Properties predicted by machine learning for possibly hypothetical materials (not calculations).

formula	space group	theory	reflectance (633 nm) [%]
Al3Au2IrHf3	Cm, no. 8	ML-r2SCAN	51.0
Rh3CaSi2	Imma, no. 74	ML-r2SCAN	54.0
Y2Ni4ZnPd3	P-4m2	ML-r2SCAN	61.6
Ir2LaB2C	I4/mmm, no. 139	ML-r2SCAN	47.5
ZrSiAsN	P4mm, no. 99	ML-r2SCAN	44.6
IrMg4Ca2As3	P-4m2, no. 115	ML-r2SCAN	33.5
Al5La3	Pmmm, no. 47	ML-r2SCAN	54.7
Ga2RuTm	P21/m, no. 11	ML-r2SCAN	53.2